Machine-learned estimates follow: all values approximate what the named method would give, and none is a calculation or measurement. Some random noise has been added.

Q: What is the ML-estimated r2SCAN+rVV10 relaxed separation work for a layer of Tl (0001) on a substrate of TaN-ended TaN (11-21) (ε-TaN type) with hydrogen at an areal density of 10.5 nm^-2 sandwiched between them (remark: this method has passed no lab check, and failed one on pairs that react)? A: 0.8 J m-2.
Note on an interface holding 8.9e14 atoms/cm² of nitrogen between NiAl (110) and HfO2 (111) (baddeleyite type) (remark: this method failed a lab check: a work of adhesion's change between two substrates): work of separation (relaxed separated slabs minus the joined interface, per unit area, with the impurity on its preferred side) with ML-estimated r2SCAN+rVV10 is 2.2 J m-2.
Within ML-estimated DFT (r2SCAN), the interfacial work of separation for Ru (0001)/rhombohedral perovskite-structured LaAlO3 (10-14) with 0.40 ML of aluminum between film and substrate (remark: not checked against measurements) comes to 1.29 J m-2.
The relaxed adhesion energy (work per area to split the interface, minimized over which surface keeps the impurity) for Os (0001) on ZrO2-ended cubic perovskite-structured BaZrO3 (001) with 12.3 sulfur atoms per square nanometre where the two meet (remark: this method failed a lab check: a work of adhesion's change between two substrates), according to ML-estimated r2SCAN+rVV10, is 0.4 J m-2.
Q: What is the ML-estimated DFT (r2SCAN) relaxed film-substrate work of separation for an interface holding 1.0e15 phosphorus atoms per square centimetre between Rh (111) and calcite-structured CaCO3 (10-14) (remark: not checked against measurements)? A: 0.1 J m-2.
In the ML-estimated r2SCAN+rVV10 description of Ga (010) on Ta-ended TaN (10-11) (tungsten carbide type) with a sheet density of 3.7e14 hydrogen atoms per cm² where the two meet (remark: this method has passed no lab check, and failed one on pairs that react), the film-substrate work of separation (including relaxation, with the impurity remaining on the surface where it is more stable) is 2.33 J m-2.
As for the NiAl (110)/CrB-structured TaB (111) junction incorporating 9.0 boron atoms per square nanometre (remark: not checked against measurements), the relaxed separation work (lower of the values for leaving the impurity on the film or on the substrate) with ML-estimated DFT (r2SCAN) comes out at 3.1 J m-2.
The ML-estimated DFT (r2SCAN) data give the impurity-modified work of separation for Os (0001) on anti-CdI2-structured Ta2C (01-12) with 5.5 hydrogen atoms per square nanometre trapped beneath the film (remark: not checked against measurements) as 2.9 J m-2.
Method: ML-estimated DFT (r2SCAN); property: interfacial work of separation; structure: Fe (110) on rock salt-structured CaO (001) with 7.9 atoms of chlorine per square nanometre between them (remark: not checked against measurements); value: 0.3 J m-2.
With ML-estimated DFT (r2SCAN), the relaxed interfacial work of separation for the Mg (0001)/rock salt-structured LiF (110) boundary decorated with an amount of chlorine equivalent to 1/3 ML (remark: not checked against measurements) is about 0.6 J m-2.
For CuAu (101) deposited over hydrogen at a dose of 4.3e14 cm^-2 on tugarinovite-structured WO2 (100) (remark: this method has passed no lab check, and failed one on pairs that react), the relaxed work of adhesion expected from ML-estimated r2SCAN+rVV10 is 1.08 J m-2.
The short answer is that the ML-estimated DFT (r2SCAN) work of separation after relaxation for an interface holding 4.9e14 atoms/cm² of nitrogen between TiN (001) and molybdenum disilicide-structured WSi2 (001) (remark: not checked against measurements) is about 0.9 J m-2.
The ML-estimated r2SCAN+rVV10 relaxed work of separation (impurity left on the energetically preferred surface) for a layer of Ag (111) on a substrate of TaN (001) (rock salt type) with carbon at a dose of 1.2e15 cm^-2 sandwiched between them (remark: this method has passed no lab check, and failed one on pairs that react) is about 2.04 J m-2.
Using ML-estimated DFT (r2SCAN), we find that the relaxed separation work (lower of the values for leaving the impurity on the film or on the substrate) for the Ag (001)/wurtzite-structured ZnO (10-10) interface with nitrogen impurities at 5.0e14 cm⁻² (remark: not checked against measurements) is about 0.1 J m-2.
Modelling X2 oxyorthosilicate-structured Y2SiO5 (001) covered first with aluminum at a dose of 2.8e14 cm^-2 and then with Cr (110) (remark: not checked against measurements) with ML-estimated DFT (r2SCAN), one finds that the relaxed adhesion energy (work per area to split the interface, minimized over which surface keeps the impurity) is about 1.74 J m-2.
If ML-estimated DFT (r2SCAN) is used for the Cu (001)/rock salt-structured VN (110) boundary decorated with sulfur at a dose of 1.1e15 cm^-2 (remark: not checked against measurements), the resulting relaxed work of separation (impurity left on the energetically preferred surface) is about 1.4 J m-2.
For the Mo (110)/berlinite-structured AlPO4 (10-12) boundary decorated with manganese at 5.9 atoms per nm² (remark: not checked against measurements), we find the ML-estimated DFT (r2SCAN) relaxed work of separation (cost per unit area of detaching the film, with the impurity on the more favourable face) to be about 1.15 J m-2.
